At the ML-HSE06 with spin–orbit coupling level, ZnS0.125Te0.875/Hg0.125Cd0.875Se on InP(001) (remark: this method failed a lab check) shows an electron barrier from the first layer into the second of -1.49 eV.
According to ML-HSE06 with spin–orbit coupling, In0.5Ga0.5P/In0.125Ga0.875As0.875P0.125 on GaP0.875Sb0.125(110) (remark: this method failed a lab check) has an electron barrier from the first layer into the second of -0.05 eV.
At the ML-HSE06 with spin–orbit coupling level, the Al0.75Ga0.25As0.4375P0.5625–AlP heterointerface, coherently strained to (001)-oriented GaAs (remark: this method failed a lab check) shows an electron barrier from the first layer into the second of -0.30 eV.
According to ML-HSE06 with spin–orbit coupling, the In0.0625Ga0.9375As0.125Sb0.875–InP1−xSbx (x = 0.1875) heterointerface, coherently strained to (110)-oriented GaSb (remark: this method failed a lab check) has an electron barrier from the first layer into the second of -0.41 eV.
At the ML-HSE06 with spin–orbit coupling level, Hg0.625Cd0.375Se/Hg0.6875Mg0.3125Se on Zn0.1875Cd0.8125Se(001) (remark: this method failed a lab check) shows an electron barrier from the first layer into the second of 0.25 eV.
According to ML-HSE06 with spin–orbit coupling, the ZnxCd1−xSe (x = 0.1875)–InxAl1−xSb (x = 0.25) heterointerface, coherently strained to (001)-oriented InP (remark: this method failed a lab check) has an electron barrier from the first layer into the second of 0.91 eV.
According to ML-HSE06 with spin–orbit coupling, the GaAs–AlAs1−xPx (x = 0.75) heterointerface, coherently strained to (110)-oriented ZnSe (remark: this method failed a lab check) has an electron barrier from the first layer into the second of -0.16 eV.
At the ML-HSE06 with spin–orbit coupling level, InAs/In0.375Ga0.625As0.3125Sb0.6875 on GaSb(001) (remark: this method failed a lab check) shows an electron barrier from the first layer into the second of 0.49 eV.
According to ML-HSE06 with spin–orbit coupling, the In0.25Al0.125Ga0.625As0.8125P0.1875–ZnxMg1−xSe (x = 0.9375) heterointerface, coherently strained to (110)-oriented GaAs (remark: this method failed a lab check) has an electron barrier from the first layer into the second of 0.03 eV.
According to ML-HSE06 with spin–orbit coupling, GaAs0.8125Sb0.1875/InP on Zn0.4375Cd0.5625Se(110) (remark: this method failed a lab check) has an electron barrier from the first layer into the second of 0.19 eV.
According to ML-HSE06 with spin–orbit coupling, the AlP1−xSbx (x = 0.1875)–GaP heterointerface, coherently strained to (110)-oriented Ge (remark: this method failed a lab check) has an electron barrier from the first layer into the second of 0.25 eV.
According to ML-HSE06 with spin–orbit coupling, AlP/In0.125Ga0.875As0.125Sb0.875 on InAs(110) (remark: this method failed a lab check) has an electron barrier from the first layer into the second of 0.40 eV.
According to ML-HSE06 with spin–orbit coupling, the ZnSe1−xTex (x = 0.8125)–InxGa1−xSb (x = 0.25) heterointerface, coherently strained to (001)-oriented GaSb (remark: this method failed a lab check) has an electron barrier from the first layer into the second of -0.49 eV.
According to ML-HSE06 with spin–orbit coupling, GaP/In0.6875Al0.3125As0.5P0.5 on GaAs(110) (remark: this method failed a lab check) has an electron barrier from the first layer into the second of -0.08 eV.
At the ML-HSE06 with spin–orbit coupling level, the Ge–InxAl1−xP (x = 0.6875) heterointerface, coherently strained to (001)-oriented InP (remark: this method failed a lab check) shows an electron barrier from the first layer into the second of 0.57 eV.
At the ML-HSE06 with spin–orbit coupling level, the MgS1−xSex (x = 0.0625)–GaAs1−xSbx (x = 0.1875) heterointerface, coherently strained to (001)-oriented In0.625Ga0.375As (remark: this method failed a lab check) shows an electron barrier from the first layer into the second of -0.86 eV.